Approximate values from a learned model (not first-principles results):

ML-r2SCAN run on amorphous Ta52As31Sr17 oxide (remark: a learned potential made the glass) finished: energy of formation per atom = -2.72 eV per atom
ML-r²SCAN+D3 run on melt-quenched amorphous Sb₃₄As₁₃Te₄₀Se₁₃ (remark: a learned potential made the glass) finished: energy of formation per atom = -0.01 eV per atom
ML-r2SCAN run on melt-quenched amorphous 66.7SiO₂-21.2Al₂O₃-12.1TiO₂ (mol%) (remark: a learned potential made the glass) finished: energy of formation per atom = -2.99 eV per atom
ML-r²SCAN+D3 run on amorphous Sb32Ge11Se57 (remark: a learned potential made the glass) finished: energy of formation per atom = -0.16 eV per atom
ML-r2SCAN run on melt-quenched amorphous Ta₀.₇Sr₀.₁₇Al₀.₁₃O₁.₅₃₈N₀.₃₈₅ (remark: a learned potential made the glass) finished: energy of formation per atom = -2.60 eV per atom
ML-r²SCAN+D3 run on melt-quenched amorphous Si₁₅As₁₀Sb₆Te₅₅S₁₄ (remark: a learned potential made the glass) finished: energy of formation per atom = -0.07 eV per atom
ML-r2SCAN run on amorphous La48Ta42Si10 oxide (remark: a learned potential made the glass) finished: energy of formation per atom = -3.33 eV per atom
ML-r²SCAN+D3 run on melt-quenched amorphous Ga₂₉Al₁₁Ge₇S₅₃ (remark: a learned potential made the glass) finished: energy of formation per atom = -0.77 eV per atom
ML-r2SCAN run on melt-quenched amorphous Al₀.₇₁Y₀.₂₅Sc₀.₀₄O₀.₇₈₂N₀.₄₇₉ (remark: a learned potential made the glass) finished: energy of formation per atom = -2.52 eV per atom
ML-r2SCAN run on amorphous Sb82Ta18 oxynitride with 40% N (remark: a learned potential made the glass) finished: energy of formation per atom = -1.28 eV per atom
ML-r²SCAN+D3 run on melt-quenched amorphous Ga₉Se₆S₈₅ (remark: a learned potential made the glass) finished: energy of formation per atom = -0.06 eV per atom
ML-r²SCAN+D3 run on melt-quenched amorphous Te₂₁Sb₁₄S₅₆Se₉ (remark: a learned potential made the glass) finished: energy of formation per atom = 0.00 eV per atom
ML-r2SCAN run on melt-quenched amorphous Sc₀.₅₅Si₀.₄₅O₁.₂₅₅N₀.₃₁₄ (remark: a learned potential made the glass) finished: energy of formation per atom = -2.91 eV per atom
ML-r2SCAN run on melt-quenched amorphous 72.6SiO₂-25.5Al₂O₃-1.9La₂O₃ (mol%) (remark: a learned potential made the glass) finished: energy of formation per atom = -3.01 eV per atom
ML-r2SCAN run on melt-quenched amorphous 80.6SiO₂-11.8TiO₂-5.9La₂O₃-1.6Sc₂O₃ (mol%) (remark: a learned potential made the glass) finished: energy of formation per atom = -3.05 eV per atom
ML-r²SCAN+D3 run on melt-quenched amorphous Ge₂₆Si₉Te₆₅ (remark: a learned potential made the glass) finished: energy of formation per atom = 0.05 eV per atom
ML-r2SCAN run on amorphous Y45La46Si9 oxide (remark: a learned potential made the glass) finished: energy of formation per atom = -3.47 eV per atom
ML-r2SCAN run on amorphous Si58Sc22Al14La6 oxynitride with 21% N (remark: a learned potential made the glass) finished: energy of formation per atom = -2.73 eV per atom
ML-r2SCAN run on melt-quenched amorphous 27.4Sc₂O₃-51.9SiO₂-20.7La₂O₃ (mol%) (remark: a learned potential made the glass) finished: energy of formation per atom = -3.45 eV per atom
ML-r²SCAN+D3 run on melt-quenched amorphous Ga₇Ge₂S₅Te₈₆ (remark: a learned potential made the glass) finished: energy of formation per atom = 0.04 eV per atom
ML-r2SCAN run on melt-quenched amorphous Al₀.₆₆Sr₀.₃₄O₀.₈₂₅N₀.₃₃₇ (remark: a learned potential made the glass) finished: energy of formation per atom = -2.54 eV per atom
ML-r²SCAN+D3 run on melt-quenched amorphous Ge₁₀S₉₀ (remark: a learned potential made the glass) finished: energy of formation per atom = -0.05 eV per atom
ML-r2SCAN run on amorphous Y58Sb42 oxynitride with 9% N (remark: a learned potential made the glass) finished: energy of formation per atom = -2.65 eV per atom
ML-r2SCAN run on melt-quenched amorphous 97SiO₂-3SrO (mol%) (remark: a learned potential made the glass) finished: energy of formation per atom = -2.93 eV per atom
ML-r²SCAN+D3 run on melt-quenched amorphous Sb₃₁Te₆₉ (remark: a learned potential made the glass) finished: energy of formation per atom = 0.02 eV per atom
ML-r²SCAN+D3 run on amorphous Ge24Ga16Se38Te22 (remark: a learned potential made the glass) finished: energy of formation per atom = -0.24 eV per atom
ML-r²SCAN+D3 run on melt-quenched amorphous Ge₈Ga₁₃Si₄Se₇₅ (remark: a learned potential made the glass) finished: energy of formation per atom = -0.24 eV per atom
ML-r²SCAN+D3 run on amorphous As21Si6S26Se47 (remark: a learned potential made the glass) finished: energy of formation per atom = -0.09 eV per atom
ML-r2SCAN run on amorphous Si46La37Al17 oxynitride with 20% N (remark: a learned potential made the glass) finished: energy of formation per atom = -2.88 eV per atom
ML-r2SCAN run on amorphous Si84Al8Ti8 oxynitride with 12% N (remark: a learned potential made the glass) finished: energy of formation per atom = -2.67 eV per atom
ML-r²SCAN+D3 run on melt-quenched amorphous Ge₃₄As₁₉S₄₂Se₅ (remark: a learned potential made the glass) finished: energy of formation per atom = -0.13 eV per atom
ML-r²SCAN+D3 run on amorphous Ge17Sb23Si6Te54 (remark: a learned potential made the glass) finished: energy of formation per atom = 0.04 eV per atom